ML estimates for known or invented materials (not first-principles results):

## AcHO in P4/nmm
ML-PBEsol+U results
remark: without LO-TO splitting
top zone-centre optical mode: 872 cm⁻¹

## glassy HfO2-TeO2 (molar ratio 51:49)
ML-r2SCAN+rVV10 results
remark: a learned potential made the glass
Young's modulus: 74 GPa

## MgTi3N4 in Pm-3m
ML-r2SCAN, quasi-harmonic to first order results
r2SCAN-calculated average linear thermal expansivity at room temperature: 8.0 ppm/°C

## Ba3Ga5TaO14 in C2
ML-DFT-HSE06 results
optical dielectric constant: 3.13

## La2WO6 in P321
ML-r2SCAN+U results
G: 44.2 GPa

## glassy SiO2–B2O3–ZrO2 (83.6 mol% SiO2, 13 mol% B2O3, 3.4 mol% ZrO2)
ML-r2SCAN+rVV10 results
remark: a learned potential made the glass
formation energy per atom: -2.90 eV/atom

## Ge3SSe2 in P2_1/m
ML-r2SCAN+rVV10 results
CBM effective mass: 0.28 mₑ

## Mg3WO6 in R-3, neutral V(Mg), Mg-rich growth conditions
ML-DFT-r2SCAN results
ΔEf: 8.77 eV

## crystalline AuRu on amorphous ZrO2
ML-DFT-r2SCAN results
remark: a learned potential made the glass; this method failed a lab check
effective workfunction Φ_eff: 4.80 eV

## V2Ru3Zn in P4/mmm, V/Zn site exchange, charge: 0
ML-DFT-r2SCAN results
ΔE for site exchange of a nearby atom pair: 0.07 eV

## Mg2Au/Ga2AsSb (001) Schottky junction
ML-r2SCAN with HSE06 band edges results
remark: this method failed a lab check
Schottky barrier Φn: 0.03 eV

## Mg3Zn4F14 in P-1
ML-DFT-r2SCAN results
estimated band gap Eg: 5.25 eV

## Ba2Tl2O5 in P21/c
ML-DFT-r2SCAN results
remark: without LO-TO splitting
top zone-centre optical mode: 561 cm⁻¹

## Mg4PtCo3 in I4/m
ML-DFT-r2SCAN results
estimated band gap Eg: 0.00 eV

## Ag2SnO(As2O7) in P21/c
ML-r2SCAN+U results
remark: without LO-TO splitting
top zone-centre optical mode: 904 cm⁻¹

## ScGa/GaP (110) Schottky junction
ML-r2SCAN with HSE06 band edges results
remark: this method failed a lab check
Schottky barrier Φn: 1.01 eV